At the ML-r2SCAN+rVV10 level, amorphous Zr61Bi21Ti10B8 oxide (remark: a learned potential made the glass) shows a ΔE$_{form}$ of -3.1 eV atom⁻¹.
According to ML-r2SCAN, the (201) facet of La$_{2}$Fe$_{2}$Si$_{2}$C (C2/m) has a specific surface energy of 1.4 J/m2.
At the ML-r2SCAN+rVV10 level, Mg$_{3}$Zr$_{3}$Sn$_{5}$I$_{8}$O$_{36}$ (P2$_{1}$/m) shows an average electron effective mass of 1.7 m0.
According to ML-r2SCAN, a neutral Ru vacancy in Ca2Ru (Pnma) (Ru-rich) has a formation energy E$_{f}$ of 0.6 eV.